## V₃O₃(AsO₄)₂ (P2₁/c)
ML-r2SCAN+U results
estimated band gap: 1.28 eV

## triclinic CaSi₂O₅, Ca vacancy hopping, ion charge: 2, path: the easiest
ML-r2SCAN on a learned potential's paths results
migration barrier: 3.28 eV

## Sr₃CuSb₂O₉ (C2/m)
ML-HSE06 with spin-orbit coupling where it matters, over all directions results
electron effective mass: 0.54 electron masses

## monolayer HfSe₂ supported on ZrC (100)
ML-r2SCAN+rVV10 results
unrelaxed work of separation: 0.69 J/m²